Surrogate-model predictions

* Ga(111) grown on BaTe<sub>2</sub>(100): estimated r²SCAN+rVV10 (remark: this method failed a lab check: work of separation) work of separation (WoS) 0.8 J m⁻²
* TiSb<sub>2</sub>(110) grown on Mg(0001): estimated r²SCAN+rVV10 work of separation (WoS) 1.38 J m⁻²
* NiMnSb(110) grown on Pd(111): estimated r²SCAN+rVV10 work of separation (WoS) 3.58 J m⁻²
* MgAg(100) grown on Hf<sub>5</sub>Ge<sub>3</sub>(0001): estimated r²SCAN+rVV10 work of separation (WoS) 2.52 J m⁻²
* RhTe(10-10) grown on Rb<sub>2</sub>TeCl<sub>6</sub>(110): estimated r²SCAN+rVV10 (remark: this method failed a lab check: work of separation) work of separation (WoS) 0.17 J m⁻²
* MgPd(110) grown on HgCdTe<sub>2</sub>(100) [zincblende (110)]: estimated r²SCAN+rVV10 (remark: this method failed a lab check: work of separation) work of separation (WoS) 1.39 J m⁻²
* Pd<sub>2</sub>B(110) grown on Ta<sub>2</sub>GaC(0001): estimated r²SCAN+rVV10 work of separation (WoS) 4.01 J m⁻²
* Co<sub>2</sub>AlSi<sub>2</sub>(11-20) grown on HfMo<sub>2</sub>(110): estimated r²SCAN+rVV10 work of separation (WoS) 4.18 J m⁻²
* PdCu<sub>3</sub>(110) grown on FeRh(110): estimated r²SCAN+rVV10 work of separation (WoS) 3.54 J m⁻²
* Pm-3m HoHg(100) on C2/m CuAl(10-1): estimated r²SCAN+rVV10 work of separation (WoS) 2.98 J m⁻²
* cubic La(111) grown on Th(110): estimated r²SCAN+rVV10 work of separation (WoS) 2.04 J m⁻²
* P42/mnm MoO2(001) on Fm-3m Pb(100): estimated r²SCAN+rVV10 work of separation (WoS) 1.04 J m⁻²